Machine-learning estimates, not calculations

Substitutional Ti on the Si site adjacent to substitutional Sn on the Si site in 4H-SiC was studied in surrogate HSE06 (remark: shallow levels aren't counted), where its transition level for 0/-1 relative to the VBM equals 3.02 eV.

The V_O-Ni_i pair in monoclinic HfO2 (P21/c) was studied in ML-predicted HSE06, where its binding energy (positive if they attract) (Fermi level at the conduction band's bottom) equals 1.33 eV.

Within ML-predicted HSE06, the Ni_Al-C_i pair in α-Al2O3 (remark: shallow levels aren't counted) is found to have a transition level above valence band (+1/0) of 3.21 eV.

Within ML-HSE06, Ga_i in charge state -1 in Si (diamond-cubic) is found to have a kinetic barrier to long-range diffusion of 0.97 eV.